Surrogate-model predictions

formula; symmetry; case; functional; remark; result
o-HfO₂; Pca2₁, no. 29; interstitial hafnium next to substitutional tungsten on the hafnium site; ML-HSE; shallow levels aren't counted; E(+1/+2) - E_VBM 4.1 eV
4H-SiC; -; nitrogen in an interstitial position next to substitutional antimony on the carbon site; ML-predicted HSE; shallow levels aren't counted; E(+1/+2) - E_VBM 0.82 eV
baddeleyite (ZrO₂); -; substitutional strontium on the zirconium site next to substitutional arsenic on the oxygen site; ML-HSE; shallow levels aren't counted; E(−3/−1) - E_VBM 3.08 eV